Neural-network predictions for materials that may not exist (not simulated directly):

formula; space group; system; method; remark; result
Te0.39Se0.37Nb0.24 glass; -; -; ML-r²SCAN with HSE06's shift; "a learned potential made the glass; this method failed a lab check"; predicted band gap energy by the Tauc method 1.11 eV
V3AsN; Cmcm, No. 63; -; ML-HSE06; -; predicted band gap 0.00 eV
Mg2TeS; P-4m2, No. 115; -; ML-r²SCAN; -; average linear thermal expansion coefficient at 300 K 5.8 ppm/°C
Y4GeO2; Cmcm, No. 63; (010)-oriented surface; ML-r²SCAN; -; WF 3.15 eV
SrTe; Fm-3m, No. 225; point defect Rb_Sr, Δμ at the growth limit of lowest defect ΔH_f; ML-r²SCAN+rVV10 with HSE06 band edges; further charges may be stable; defect formation energy at mid-gap 0.09 eV
KSrAuSb; P4/nmm, No. 129; (100)-oriented surface; ML-r²SCAN; -; surface formation energy 0.35 J/m²
Al0.61Ge0.25Zr0.14O1.7 glass; -; -; ML-r²SCAN; a learned potential made the glass; static relative permittivity ε_r 10.4
Ga16BiAs15; P3m1, No. 156; -; ML-r²SCAN and r²SCAN+rVV10; -; ε(0) 14.2
Sr2Nb2S7; P-1, No. 2; (100)-oriented surface; ML-r²SCAN; -; IP 6.01 eV
Y5ScZn4; Pmmm; (011) surface; ML-r²SCAN; -; WF 3.21 eV
Ni5Pt4Pd; P4/mmm; -; ML-r²SCAN; -; unscreened plasma frequency 6.41 eV
film of ZrMo2(110) on GeS(100); -; -; ML-r²SCAN+rVV10; this method failed a lab check; work of separation W_sep 3.10 J/m²
LiSrGdSe3; C2/m; -; ML-r²SCAN+rVV10; -; m_e* 0.45 mₑ
InGaBi4; I4/mmm, No. 139; -; ML-PBEsol+SOC; -; resistivity ρ at 300 K 38.6 μΩ-cm
TiAl3 on GaSb(110); -; -; ML-r²SCAN; -; interfacial energy 1.13 J/m²
Ga0.34As0.32Se0.23S0.11 glass; -; -; ML-r²SCAN+D3; a learned potential made the glass; per-atom formation energy -0.40 eV/atom
CaMg2Nb; Cmcm, No. 63; -; ML-PBEsol+SOC; -; resistivity ρ at 300 K 43.6 μΩ-cm
In5C2Cl4F9; P-1; -; ML-r²SCAN+rVV10; -; hole effective mass 2.66 mₑ
Zr7Tl2C6; R-3m, No. 166; -; ML-r²SCAN; -; predicted band gap 0.00 eV
C13H16Br2Zr; P-1; -; ML-r²SCAN+rVV10; -; m_e* 11.9 mₑ
MgGa5N6; P31m, No. 157; -; ML-HSE06; -; ΔE_f -0.48 eV/atom
Te0.51Ta0.39Se0.1 glass; -; -; ML-r²SCAN+rVV10; a learned potential made the glass; gravimetric density 8.52 g/cc
MgCrRu2; Fm-3m, No. 225; (111)-oriented surface; ML-r²SCAN; -; surface formation energy 2.44 J/m²
K3ScS3; C2/m; (100) surface; ML-r²SCAN+rVV10; -; IP 4.07 eV